Machine-learning estimates, not calculations

Within ML-predicted r2SCAN+rVV10, scandium vanadate (100) with a vanadium pentoxide (001) overlayer is found to have an interface separation energy of 0.46 J/m².
trivanadium silicide (110) with a nickel ditelluride (0001) overlayer was studied in ML-predicted r2SCAN+rVV10, where its interface separation energy equals 3.05 J/m².
molybdenum(110) with a vanadium(110) overlayer was studied in ML-predicted r2SCAN+rVV10, where its interface separation energy equals 5.63 J/m².
calcium sulfide (100) with a palladium diselenide (001) overlayer was studied in ML-predicted r2SCAN+rVV10, where its interface separation energy equals 0.49 J/m².
Within ML-predicted r2SCAN+rVV10, iron carbide (010) with a Ni$_2$In$_3$(0001) overlayer is found to have an interface separation energy of 3.03 J/m².
PrMg$_2$(100) with an Ag$_3$Sn(001) overlayer was studied in ML-predicted r2SCAN+rVV10, where its interface separation energy equals 2.07 J/m².
Within ML-predicted r2SCAN+rVV10, cubic hafnium oxide (110) with a Pd$_{16}$S$_7$(110) overlayer (remark: this method failed a lab check: work of separation) is found to have an interface separation energy of 1.42 J/m².
Within ML-predicted r2SCAN+rVV10, antimony telluride (0001) with a niobium-tin(111) overlayer (remark: this method failed a lab check: work of separation) is found to have an interface separation energy of 2.38 J/m².
aluminum(001) on boron oxide (01$\bar{1}$1) was studied in ML-predicted r2SCAN+rVV10 (remark: this method failed a lab check: a work of adhesion's change between two substrates), where its work of interfacial separation per unit area equals 0.21 J/m².
P42/mnm MoO2(100) on R-3c Al2O3(0001) was studied in ML-predicted r2SCAN+rVV10 (remark: this method failed a lab check: work of separation), where its interface separation energy equals 0.95 J/m².
Within ML-predicted r2SCAN+rVV10, cubic copper(I) iodide (110) with a Ti$_2$Se(100) overlayer (remark: this method failed a lab check: work of separation) is found to have an interface separation energy of 1.48 J/m².
Within ML-predicted r2SCAN+rVV10, titanium dioxide (110) [P4$_2$/mnm] with a NbRu(110) overlayer (remark: this method failed a lab check: work of separation) is found to have an interface separation energy of 2.67 J/m².
Within ML-predicted r2SCAN+rVV10, calcium(111) with an YZn(111) overlayer is found to have an interface separation energy of 1.56 J/m².
Within ML-predicted r2SCAN+rVV10, Nb(110) on YB2(10−11) (aluminium diboride structure) (remark: this method has passed no lab check, and failed one on pairs that react) is found to have a work of interfacial separation per unit area of 3.16 J/m².
titanium diantimonide (112) with a NbIr(101) overlayer was studied in ML-predicted r2SCAN+rVV10, where its interface separation energy equals 2.91 J/m².
AlInP$_2$(001) [zincblende (100)] with a tetragonal yttrium disilicide (001) overlayer was studied in ML-predicted r2SCAN+rVV10 (remark: this method failed a lab check: work of separation), where its interface separation energy equals 1.21 J/m².
tungsten mononitride (0001) with an iridium(110) overlayer was studied in ML-predicted r2SCAN+rVV10, where its interface separation energy equals 6.37 J/m².
titanium disilicide (001) [Fddd] with a cobalt monogermanide (110) overlayer was studied in ML-predicted r2SCAN+rVV10, where its interface separation energy equals 3.95 J/m².
Within ML-predicted r2SCAN+rVV10, P63/mmc Ti2AlN(0001) on Imm2 Cu2SnTe3(010) is found to have an interface separation energy of 2.77 J/m².
Within ML-predicted r2SCAN+rVV10, FeAl$_6$(001) with an iron(100) overlayer is found to have an interface separation energy of 4.14 J/m².
Within ML-predicted r2SCAN+rVV10, iron(110) with a zirconium tritelluride (001) overlayer is found to have an interface separation energy of 1.53 J/m².
MgCu$_2$(110) with a ditantalum nitride (10$\bar{1}$0) overlayer was studied in ML-predicted r2SCAN+rVV10, where its interface separation energy equals 3.36 J/m².
titanium(0001) with a Ta$_2$AlC(0001) overlayer was studied in ML-predicted r2SCAN+rVV10, where its interface separation energy equals 5.19 J/m².
lithium oxide (111) with a boron phosphide (111)B overlayer was studied in ML-predicted r2SCAN+rVV10, where its interface separation energy equals 1.35 J/m².
Pm-3m VIr3(110) on Fd-3m Si(110) was studied in ML-predicted r2SCAN+rVV10 (remark: this method failed a lab check: work of separation), where its interface separation energy equals 4.96 J/m².
chromium tetraboride (101) with a dysprosium(10$\bar{1}$0) overlayer was studied in ML-predicted r2SCAN+rVV10, where its interface separation energy equals 3.73 J/m².
Within ML-predicted r2SCAN+rVV10, aluminum(111) on hafnium monosilicide (111) (remark: this method has passed no lab check, and failed one on pairs that react) is found to have a work of interfacial separation per unit area of 2.25 J/m².
I-42d AgInS2(101) on R-3m Cs2O(0001) was studied in ML-predicted r2SCAN+rVV10, where its interface separation energy equals 0.45 J/m².
C2/m NbTe2(20-1) on P63mc Ru7B3(0001) was studied in ML-predicted r2SCAN+rVV10, where its interface separation energy equals 2.51 J/m².
zinc germanium nitride (010) with a KLaO$_2$(10$\bar{1}$4) overlayer was studied in ML-predicted r2SCAN+rVV10, where its interface separation energy equals 1.61 J/m².
Within ML-predicted r2SCAN+rVV10, Ta$_5$B$_6$(010) with a neodymium monotelluride (100) overlayer is found to have an interface separation energy of 2.44 J/m².
nickel(110) with an YGe$_3$(001) overlayer was studied in ML-predicted r2SCAN+rVV10, where its interface separation energy equals 3.46 J/m².